crystal	theory	remark	effective work function of the metal on the dielectric [eV]
interface between Y₃Tl and a-HfO₂, with 4.5 interfacial O atoms per nm²	ML-DFT (r2SCAN)	a learned potential made the glass; this method failed a lab check	3.33
interface between V₃Ni and a-Al₂O₃, with 7 interfacial O atoms per nm²	ML-DFT (r2SCAN)	a learned potential made the glass; this method failed a lab check	4.46
interface between Mo₃Fe and a-HfO₂	ML-DFT (r2SCAN)	a learned potential made the glass; this method failed a lab check	3.88
Ag3Al on amorphous Al2O3	ML-DFT (r2SCAN)	a learned potential made the glass; this method failed a lab check	3.96
crystalline Hf3ScN4 on amorphous HfSiO4	ML-DFT (r2SCAN)	a learned potential made the glass; this method failed a lab check	4.36
interface between Cu₃Al and a-HfO₂	ML-DFT (r2SCAN)	a learned potential made the glass; this method failed a lab check	3.85
interface between crystalline Hf₃YN₄ and a-Al₂O₃, with 4.5 interfacial O atoms per nm²	ML-DFT (r2SCAN)	a learned potential made the glass; this method failed a lab check	4.00
interface between Zr₃Zn and a-Al₂O₃, with 4.5 interfacial O atoms per nm²	ML-DFT (r2SCAN)	a learned potential made the glass; this method failed a lab check	3.72
interface between largely disordered Au₃Ni and a-Al₂O₃	ML-DFT (r2SCAN)	a learned potential made the glass; this method failed a lab check	5.04
largely disordered Tc3Sr on amorphous HfO2	ML-DFT (r2SCAN)	a learned potential made the glass; this method failed a lab check	3.44
interface between BiSi and a-Al₂O₃, with 4.5 interfacial O atoms per nm²	ML-DFT (r2SCAN)	a learned potential made the glass; this method failed a lab check	4.53
interface between ScNb and a-SiO₂	ML-DFT (r2SCAN)	a learned potential made the glass; this method failed a lab check	3.35
interface between crystalline HfTaC₂ and a-HfSiO₄	ML-DFT (r2SCAN)	a learned potential made the glass; this method failed a lab check	4.17
interface between crystalline AlMo and a-HfO₂	ML-DFT (r2SCAN)	a learned potential made the glass; this method failed a lab check	3.74
interface between La₃Pt and a-HfO₂	ML-DFT (r2SCAN)	a learned potential made the glass; this method failed a lab check	3.28
interface between crystalline ReC and a-HfSiO₄, with 2 interfacial O atoms per nm²	ML-DFT (r2SCAN)	a learned potential made the glass; this method failed a lab check	5.16